1. monoclinic lanthanum orthophosphate, (001) surface plane, from the bulk band edges: ML-hybrid DFT (HSE06) ionization potential 8.6 eV
2. ordered Ba0.8Ca0.2SnO3 in P2_1/m: ML-hybrid DFT (HSE06) predicted band gap 2.9 eV